Properties predicted by machine learning for possibly hypothetical materials.

[ML-r²SCAN+rVV10 shifted to the HSE06 gap] triclinic C10H10Br2Cu2N2 [P-1, no. 2]: Δn (long-wavelength limit) = 0.3
[ML-r²SCAN shifted to the HSE06 gap] hexagonal Ce10 F6 N18 Th5 [P6_3/mmc, no. 194]: Δn (long-wavelength limit) = 0.14
[ML-r²SCAN+U shifted to the HSE06 gap] tetragonal As1 Ni1 O6 Sb1 [P4_2nm, no. 102]: Δn (long-wavelength limit) = 0.09
[ML-r²SCAN shifted to the HSE06 gap+SOC] RbAg2BiCl6 [R3]: Δn (long-wavelength limit) = 0.022
[ML-r²SCAN+rVV10 shifted to the HSE06 gap] rhombohedral thallium lead tin chloride (Tl2PbSnCl6) [R-3, no. 148]: Δn (long-wavelength limit) = 0.04
[ML-r²SCAN+rVV10 shifted to the HSE06 gap] RbInSi2Se5 [P-1]: Δn (long-wavelength limit) = 0.19
[ML-r²SCAN shifted to the HSE06 gap] rhombohedral F1 N1 Sr2 [R3m, no. 160]: Δn (long-wavelength limit) = 0.07
[ML-r²SCAN+rVV10 shifted to the HSE06 gap] LiTlCl4 [P-42c]: Δn (long-wavelength limit) = 0.015
[ML-r²SCAN shifted to the HSE06 gap+SOC] tetragonal Ac1 La1 O2 Te1 [I4mm, no. 107]: Δn (long-wavelength limit) = 0.13
[ML-r²SCAN+rVV10 shifted to the HSE06 gap] monoclinic Cl5 F1 Mo1 Tl2 [Cm, no. 8]: Δn (long-wavelength limit) = 0.13
[ML-r²SCAN shifted to the HSE06 gap] orthorhombic Be1 H1 P1 [Pmc2_1, no. 26]: Δn (long-wavelength limit) = 0.17
[ML-r²SCAN shifted to the HSE06 gap] Rb2PaSi3O9 [P63/m]: Δn (long-wavelength limit) = 0.018
[ML-r²SCAN+U shifted to the HSE06 gap] monoclinic F5 O1 V2 [C2, no. 5]: Δn (long-wavelength limit) = 0.4
[ML-r²SCAN+rVV10 shifted to the HSE06 gap] trigonal cesium lanthanum yttrium sulfide (Cs2LaYS4) [P-3m1, no. 164]: Δn (long-wavelength limit) = 0.06
[ML-r²SCAN shifted to the HSE06 gap] orthorhombic calcium silver fluoride (CaAgF3) [Pnma, no. 62]: Δn (long-wavelength limit) = 0.006
[ML-r²SCAN+rVV10 shifted to the HSE06 gap] monoclinic C7H8Zr2Se [P2_1/c, no. 14]: Δn (long-wavelength limit) = 0.19
[ML-r²SCAN+U shifted to the HSE06 gap] orthorhombic scandium iron oxide (Sc2Fe4O9) [Pbam, no. 55]: Δn (long-wavelength limit) = 0.06
[ML-r²SCAN+rVV10 shifted to the HSE06 gap] monoclinic rubidium lithium aluminum chloride (Rb2LiAlCl6) [P2_1, no. 4]: Δn (long-wavelength limit) = 0.004
[ML-r²SCAN shifted to the HSE06 gap] Ca4SiAs4 [P21/c]: Δn (long-wavelength limit) = 0.07
[ML-r²SCAN+rVV10 shifted to the HSE06 gap] orthorhombic C11H9F2BrO2 [Pnma, no. 62]: Δn (long-wavelength limit) = 0.3
[ML-r²SCAN shifted to the HSE06 gap] hexagonal lanthanum manganese indium sulfide (La3MnInS7) [P6_3, no. 173]: Δn (long-wavelength limit) = 0.020
[ML-r²SCAN shifted to the HSE06 gap] tetragonal Ag1 Ga1 O4 Si1 [I-4, no. 82]: Δn (long-wavelength limit) = 0.014
[ML-r²SCAN+rVV10 shifted to the HSE06 gap] triclinic Ag1 Br3 Ge1 [P1, no. 1]: Δn (long-wavelength limit) = 0.11
[ML-r²SCAN shifted to the HSE06 gap] monoclinic Ba1 O6 Sn1 Sr1 Zr1 [P2_1/c, no. 14]: Δn (long-wavelength limit) = 0.008
[ML-r²SCAN shifted to the HSE06 gap] SrBiNa2O6 [R3]: Δn (long-wavelength limit) = 0.09
[ML-r²SCAN shifted to the HSE06 gap] Mg2Hf3Zr2O12 [P-1]: Δn (long-wavelength limit) = 0.05
[ML-r²SCAN+rVV10 shifted to the HSE06 gap] KBrF [I4/mmm]: Δn (long-wavelength limit) = 0.6
[ML-r²SCAN+U shifted to the HSE06 gap] monoclinic calcium nickel vanadium oxide (CaNiV2O6) [Cm, no. 8]: Δn (long-wavelength limit) = 0.17
[ML-r²SCAN shifted to the HSE06 gap] Rb5Pr4Si4O16F [I-4]: Δn (long-wavelength limit) = 0.009
[ML-r²SCAN+U shifted to the HSE06 gap] BaZn(SeO3)2 [Pnma]: Δn (long-wavelength limit) = 0.08
[ML-r²SCAN shifted to the HSE06 gap] orthorhombic Ca4 N2 Se1 [Cmcm, no. 63]: Δn (long-wavelength limit) = 0.07
[ML-r²SCAN+rVV10 shifted to the HSE06 gap] orthorhombic Be1 Cl2 H12 N4 [Pna2_1, no. 33]: Δn (long-wavelength limit) = 0.017